Estimates for ideal, clean interfaces

a NbIr(110)/Ta₂B(101) stack was studied in ML-predicted r2SCAN+rVV10, where its separation work equals 5.4 J/m^2.

Within ML-predicted r2SCAN+rVV10, a LaGaO₃(100)/LaTaO₄(100) stack is found to have a separation work of 1.6 J/m^2.